Surrogate-model predictions for real and hypothetical materials (not first-principles results).

Compound; Symmetry; System; Theory; Remark; Result
Li2MgSnTe4; I-42m; (001) surface, from the bulk band edges; ML-hybrid DFT (HSE06); -; ionization potential (IP) 5.23 eV
orthorhombic ordered Cs0.5Li0.5SbC7; Pmmm; -; ML-DFT (r2SCAN); -; modulus of elasticity in shear 53 GPa
P63mc MoN(11-20) on C2/m As2Te3(100); -; -; ML-r²SCAN+rVV10 with HSE06 band edges; this method failed a lab check; n-type SBH 0.15 eV
hexagonal ZrCl3; P6_3/mcm; -; ML-r²SCAN+rVV10; -; electron effective mass m* 2.31 m0
monoclinic CaCdTe2; C2/m; -; ML-DFT (r2SCAN); -; bulk modulus B0 32.7 GPa
GaP(001) covered by VB; -; -; ML-DFT (r2SCAN); -; γ_int 1.83 J/m2
amorphous Hf0.9Tb0.1O1.95 on 4H-SiC; -; -; ML-r²SCAN with hybrid band edges; "a learned potential made the glass; this method failed a lab check; 4f levels left out"; conduction band offset Ec(Hf0.9Tb0.1O1.95) − Ec(4H-SiC) 0.81 eV
tetragonal SrAg2GeS4; I-42m; -; ML-r²SCAN, without spin-orbit coupling, over all directions; -; electron effective mass m* 0.232 m0
cubic Sr3Ce2PdCl18; Pm-3; Vac_{Cl} migration, ion charge: -1, path: the easiest; ML-r²SCAN+U on a learned potential's paths; -; migration energy ΔEm 0.50 eV
triclinic ZnCrO(AsO4); P-1; -; ML-hybrid DFT (HSE06); -; estimated energy band gap 3.62 eV
Ir(100)/ScF3(100); -; -; ML-r²SCAN+rVV10 with HSE06 band edges; this method failed a lab check; n-type SBH 2.85 eV
Os(10-10)/Cs2TeBr6(111) junction; -; -; ML-r²SCAN+rVV10; this method failed a lab check; separation work 0.94 J/m2
Li2TiF6; P-31c; -; ML-DFT (r2SCAN); without LO-TO splitting; highest Γ-point phonon frequency 650 cm-1
tetragonal PbCa2F8; I422; -; ML-DFT (r2SCAN); without LO-TO splitting; highest Γ-point phonon frequency 506 cm-1
tetragonal YMn2GaFe6Si3; I4/mmm; -; ML-DFT (r2SCAN); -; αV/3 at 300 K 10.4 ×10⁻⁶ K⁻¹
Li7Na2As3; P31m; -; ML-r²SCAN+rVV10; -; modulus of elasticity in shear 26.4 GPa
Ag6SiO4(SeO4); I41/amd; neutral O vacancy, O-rich; ML-DFT (r2SCAN); -; E_form 1.54 eV
ZnSe(110) covered by NiAl; -; -; ML-DFT (r2SCAN); -; γ_int 1.35 J/m2
rhombohedral LuAlZnS4; R-3c; -; ML-r²SCAN+rVV10; -; static relative permittivity 10.2
6H-SiC(0001) covered by NiSi2; -; -; ML-r²SCAN with HSE06 band edges; this method failed a lab check; n-type SBH 0.82 eV
junction between InSb and Al0.625Ga0.375As0.25Sb0.75 on Ge(110); -; -; ML-HSE06 with spin–orbit coupling; this method failed a lab check; valence band offset Ev(InSb) − Ev(Al0.625Ga0.375As0.25Sb0.75) 0.83 eV
monoclinic SrScB4Ru5; P2_1/m; single B ↔ Ru site swap, charge: 0; ML-DFT (r2SCAN); -; antisite pair formation energy (nearby sites) 2.67 eV
Y(0001) bonded to NaF(110); -; -; ML-r²SCAN+rVV10 with HSE06 band edges; -; n-type SBH 1.38 eV
Ba2SrUO6; Cm; -; ML-DFT (r2SCAN); -; estimated energy band gap 2.43 eV